Learned estimates of DFT results for materials that may not exist.

When Na(110) on top of VN(110) is calculated with ML-r2SCAN+rVV10 (remark: this method failed a lab check), the work of interfacial separation per unit area is 1.5 J m-2. When amorphous Si48Al38Mg9Y5 oxide is calculated with ML-HSE06 (remark: a learned potential made the glass), the predicted bandgap energy with band tails included is 5.6 eV. When the (001) surface of LaTlNa2Cl6 (space group P21) is calculated with ML-r2SCAN, the VBM depth below vacuum is 7.1 eV. We ran ML-HSE06 + SOC on Al0.5Ga0.5N/In0.1875Al0.8125N on AlN(0001) (remark: this method failed a lab check) and found that its barrier height for electrons going from the first layer to the second layer is -0.4 eV. We ran ML-r2SCAN on a crystalline Sb3TaN4 electrode on a-HfO2 (remark: a learned potential made the glass; this method failed a lab check) and found that its EWF is 4.2 eV. We ran ML-r2SCAN+rVV10 on Po2Ru5I9Br12 (space group Pm-3m) and found that its predicted Eg is 0.0 eV. We ran ML-r2SCAN+rVV10 on SnGeSe2 (space group Pmc21) (for T = 300 K) and found that its κL (isotopically pure) is 2.1 W/(m K). When La3MnGaS7 (space group P-42m) is calculated with ML-r2SCAN+rVV10 and HSE06, the static dielectric constant is 16. When an Al3Ga electrode on a-ZrO2, with 7 interfacial O atoms per nm² is calculated with ML-r2SCAN (remark: a learned potential made the glass; this method failed a lab check), the EWF is 3.6 eV. We ran ML-r2SCAN on Al2Au7Tb (space group I4/mmm) (remark: 4f levels left out) and found that its predicted Eg is 0.0 eV. When Y3CoCa (space group C2/m) is calculated with ML-r2SCAN, the bulk modulus K is 34 GPa. We ran ML-r2SCAN on the (010) surface of Ga4In2Ba (space group Immm) and found that its workfunction is 3.8 eV.